# Output of a DFT surrogate for real and hypothetical materials

Q: What does ML-DFT-r2SCAN give for La₃Cl₂ (No. 139)?
A: The colour CIELAB (L*) is 79.0.

Task: estimate the ML-DFT-HSE06 result for PSc₃(BO₃)₄ (No. 15).
Answer: predicted band gap with spin-orbit coupling 4.91 eV

Task: estimate the ML-r2SCAN+rVV10 result for CuCdBeInTe₄ (No. 82).
Answer: density 5.83 g/cm³

Task: estimate the ML-DFT-r2SCAN result for NbVW7 (Cmm2).
Answer: reflectance (633 nm) 58.4 %

Task: estimate the ML-DFT-r2SCAN result for SrScPt₂Ga (No. 119).
Answer: reflectance (450 nm) 40.4 %

Task: estimate the ML-DFT-HSE06 result for the (11-20) surface of HgCdSe2 (R3m) (from the bulk band edges).
Answer: electron affinity 5.42 eV

Task: estimate the ML-DFT-r2SCAN result for CaSb2 (I41/amd).
Answer: vibrational free energy (1000 K) -506 meV/atom

Q: What does ML-r2SCAN + SOC give for H₂₄C₂₃SeN₄O₁₀ (No. 11)?
A: The conduction spin splitting coefficient α is 0.0000 eV Å.